| Crystal | Symmetry | System | Functional | Remark | Result |
|---|---|---|---|---|---|
| Bi$_{3}$In$_{2}$AcCa | P6$_{3}$/mmc, hexagonal | - | ML-HSE06 | - | predicted band gap 0.00 eV |
| Pt$_{3}$In/AlAs(001) | - | - | ML-r2SCAN | - | interface energy -0.08 J/m² |
| 71B$_{2}$O$_{3}$–29Nb$_{2}$O$_{5}$ glass (mol%) | - | - | ML-r²SCAN+rVV10 | a learned potential made the glass | Young's modulus 44.4 GPa |
| As$_{2}$O$_{5}$ | Fdd2, orthorhombic | (110) slab, from the bulk band edges | ML-r2SCAN | - | ionization energy 9.81 eV |
| TiRu(110) deposited on CdBr$_{2}$(0001) [4H polytype] | - | - | ML-r²SCAN+rVV10 with HSE06 band edges | this method failed a lab check | electron barrier 0.19 eV |
| Re4Al13 | C2/m | (001) surface | ML-r2SCAN | - | surface energy 1.72 J/m2 |
| AuPt$_{5}$Sc$_{2}$ | Pbam, orthorhombic | - | ML-HSE06 | - | predicted band gap 0.00 eV |
| ZrSi/ZnO(0001) | - | - | ML-r²SCAN with HSE06 band edges | this method failed a lab check | electron barrier -0.79 eV |
| RbCsPoBr$_{3}$Cl$_{3}$ | P$\bar{1}$, triclinic | - | ML-r²SCAN+rVV10 | - | formation energy -1.45 eV/atom |
| LaRhAg6 | P4/mmm | - | ML-r2SCAN | - | plasma frequency 3.84 eV |
| NiP$_{3}$/GaN(0001) | - | - | ML-r²SCAN with HSE06 band edges | this method failed a lab check | electron barrier 0.59 eV |
| Y2Cu3Ni4Al | P-4m2 | (112) surface | ML-r2SCAN | - | work function 3.98 eV |
| ordered LiMg$_{0.75}$Cd$_{0.25}$InCl$_{6}$ | C222$_{1}$, orthorhombic | - | ML-r²SCAN+rVV10 | - | formation energy -1.77 eV/atom |
| LuSbO4 | I41/a | (001) surface, from the bulk band edges | ML-r2SCAN | - | ionization energy 7.90 eV |
| ordered ZnTe$_{0.125}$Se$_{0.875}$ | F$\bar{4}$3m, cubic | point defect $\mathrm{Bi_{Te}}$ | ML-r²SCAN with HSE06 band edges | further charges may be stable | transition level above valence band (0/-1) 0.91 eV |
| I4/mmm Ba4Sb2O(001) on I41/amd TbAsO4(100) | - | - | ML-r²SCAN+rVV10 | this method failed a lab check | work of separation 0.75 J/m² |
| Ga$_{2}$ZnO$_{4}$ | P4$_{1}$22, tetragonal | point defect $\mathrm{O_{i}}$ | ML-r²SCAN with HSE06 band edges | further charges may be stable | transition level above valence band (+1/0) 1.22 eV |
| ScRh/CdS(10$\bar{1}$0) | - | - | ML-r²SCAN with HSE06 band edges | this method failed a lab check | electron barrier 0.01 eV |
| V$_{2}$NiMg$_{2}$O$_{8}$ | P2$_{1}$/c, monoclinic | temperature: 300 | ML-r2SCAN | - | mean lattice thermal conductivity with one isotope of each element at 300 K by the Boltzmann equation in r2SCAN 7.1 W/(m K) |
| monolayer SnO on Nb2CS2 | - | - | ML-r²SCAN+rVV10 | - | unrelaxed work of separation 0.27 J/m² |
| TlLa2PaO8 | P2/m | - | ML-r2SCAN | - | mean electron effective mass 1.33 m_e |
| MgZr$_{2}$C | R3m, rhombohedral | - | ML-r2SCAN | - | formation energy -0.51 eV/atom |
| H11C12N3O5 | P-1 | (112) surface, from the bulk band edges | ML-HSE06 | - | ionization energy 6.57 eV |
| C$_{7}$H$_{8}$N$_{2}$O$_{3}$ | Pnma, orthorhombic | point defect $\mathrm{Ca_{H}}$ | ML-r²SCAN with HSE06 band edges | further charges may be stable | transition level above valence band (+1/0) 2.04 eV |